Surrogate-model predictions

surrogate r2SCAN+rVV10 predicts that ZrRh₃ (110) on top of SrTe (100) (remark: this method failed a lab check: work of separation) has a work of separation of 1.64 J/m².
surrogate r2SCAN+rVV10 gives NbB₂ (101̄1) on top of LaInO₃ (001) (remark: this method failed a lab check: work of separation) a work of separation of 2.06 J/m².
surrogate r2SCAN+rVV10 gives MgSb₂O₆ (100) on top of Ba₂ZnAs₂ (010) a work of separation of 1.17 J/m².
surrogate r2SCAN+rVV10 gives NbAs₂ (201̄) on top of MgMoO₄ (010) (remark: this method failed a lab check: work of separation) a work of separation of 0.45 J/m².
surrogate r2SCAN+rVV10 predicts that P-6m2 WC(10-10) on Pmmn Cu3Sn(001) has a work of separation of 2.25 J/m².
surrogate r2SCAN+rVV10 gives P6/mmm YSi2(10-11) on P4/nmm ZrSiSe(001) a work of separation of 0.5 J/m².
surrogate r2SCAN+rVV10 predicts that Rh₂P (110) on top of TaAs (103) has a work of separation of 2.29 J/m².
surrogate r2SCAN+rVV10 predicts that K₂SO₄ (100) on top of La₄Ti₃O₁₂ (0001) has a work of separation of 0.86 J/m².
surrogate r2SCAN+rVV10 gives P21/m Ta2Se3(10-1) on Fd-3m ZnAl2S4(110) (remark: this method failed a lab check: work of separation) a work of separation of 0.46 J/m².
surrogate r2SCAN+rVV10 gives Fm-3m LaMg3(100) on P213 RhSi(100) a work of separation of 2.5 J/m².
surrogate r2SCAN+rVV10 gives YGa₂ (0001) on top of V₃Si (111) a work of separation of 3.24 J/m².
surrogate r2SCAN+rVV10 gives P2/c ScNbO4(010) on P63/mmc BaAgSb(10-10) a work of separation of 0.63 J/m².
surrogate r2SCAN+rVV10 predicts that Ho (101̄0) on top of ZrRu (110) has a work of separation of 3.27 J/m².
surrogate r2SCAN+rVV10 gives NbAs (101) on top of CaTi₂O₄ (001) a work of separation of 1.87 J/m².
surrogate r2SCAN+rVV10 gives P63/mmc Ru(0001) on P63/mcm Sc5Ge3(10-10) a work of separation of 4.17 J/m².
surrogate r2SCAN+rVV10 gives Im-3m Nb(111) on Fd-3m LaPt2(100) a work of separation of 3.58 J/m².